{"compound": "Sr3Mg6Be2ZnS12", "space_group": "P21212", "system": "La on the Sr site, in the growth regime where the defect forms most readily", "method": "ML-r²SCAN with HSE06 band edges", "remark": "further charges may be stable", "E_form (E_F at midgap) [eV]": -0.26}
{"compound": "LaPd4Pt2Rh2Se", "space_group": "P3m1", "method": "ML-r²SCAN", "free-carrier plasma frequency [eV]": 3.28}
{"compound": "rhombohedral Al2O3(01-12)/orthorhombic AlGaN2(110) [wurtzite (10-10)], lattice match 3", "method": "ML-r²SCAN+rVV10 with HSE06 band edges", "hole barrier from Al2O3 into AlGaN2 [eV]": -1.67}
{"compound": "α-In2Se3 monolayer (tetrahedral In down) in contact with Ca2N", "method": "ML-r²SCAN+rVV10 with HSE06 band edges", "remark": "this method failed a lab check", "Φ_Bn [eV]": 0.28}